Estimates for ideal, clean interfaces

| Crystal | Functional | Remark | Work of separation [J/m^2] |
|---|---|---|---|
| P4/mbm YB4(001) on Pca21 ZrO2(100) | ML-r²SCAN+rVV10 | this method failed a lab check: work of separation | 2.19 |
| Fm-3m Co(100) on I4/mmm VNi3(001) | ML-r²SCAN+rVV10 | - | 6.44 |
| P-3m1 Mg3Sb2(0001) on I41/amd TiO2(112) | ML-r²SCAN+rVV10 | - | 0.95 |
| β-Co(100)/K2PtS2(001) | ML-r²SCAN+rVV10 | this method failed a lab check: work of separation | 0.38 |
| monoclinic MoO2(010)/tetragonal PbTiO3(100) | ML-r²SCAN+rVV10 | this method failed a lab check: work of separation | 1.1 |
| Li(100)/Cs2PtCl6(110) | ML-r²SCAN+rVV10 | this method failed a lab check: work of separation | 1.36 |
| Pd(111)/Ti3AlC(100) | ML-r²SCAN+rVV10 | - | 4.66 |
| P6/mmm CoSn(0001) on Fm-3m Co2MnAl(111) | ML-r²SCAN+rVV10 | - | 4.36 |